Task: estimate the ML-r2SCAN+rVV10 result for the interface between Sn(100) and anti-CdI2-type Nb2C(01−12) (remark: this method failed a lab check).
Answer: ideal work of separation (W_sep) 2.75 J m-2

Task: estimate the ML-r2SCAN+rVV10 result for the interface between Co(0001) and B-type pentoxide-type Ta2O5(110) (remark: this method failed a lab check).
Answer: ideal work of separation (W_sep) 1.30 J m-2

Q: What does ML-r2SCAN+rVV10 give for the interface between Tl(0001) and MnP-type PtSi(011) (remark: this method failed a lab check)?
A: The ideal work of separation (W_sep) is 1.39 J m-2.

Q: What does ML-r2SCAN+rVV10 give for the interface between Ru(0001) and CuAl2-type Ta2B(101) (remark: this method failed a lab check)?
A: The ideal work of separation (W_sep) is 5.28 J m-2.